Learned estimates of DFT results for possibly hypothetical materials.

| Formula | Functional | Remark | Interface separation energy [J/m²] |
|---|---|---|---|
| TaAs (001)/KZnF₃ (110) interface | ML-r2SCAN+rVV10 | this method failed a lab check | 2.03 |
| F-43m AlP(111)A on P-3m1 Ho2O2Se(0001) | ML-r2SCAN+rVV10 | this method failed a lab check | 1.75 |
| MgS (100)/BaSrTi₂O₆ (110) [perovskite (100)] interface | ML-r2SCAN+rVV10 | this method failed a lab check | 1.28 |
| R-3 CaSnO3(10-14) on P42/mnm GeO2(100) | ML-r2SCAN+rVV10 | this method failed a lab check | 1.34 |
| P63/mmc Nb4AlC3(0001) on P63/mmc AgCoO2(10-10) | ML-r2SCAN+rVV10 | this method failed a lab check | 3.49 |
| Cu₃VS₄ (110)/MnIr (110) interface | ML-r2SCAN+rVV10 | this method failed a lab check | 2.16 |
| Ca₂V₂O₇ (101)/Bi₄Si₃O₁₂ (100) interface | ML-r2SCAN+rVV10 | this method failed a lab check | 0.88 |
| InGaAs₂ (100) [zincblende (110)]/ZrN (100) interface, coincidence cell 2 | ML-r2SCAN+rVV10 | this method failed a lab check | 1.23 |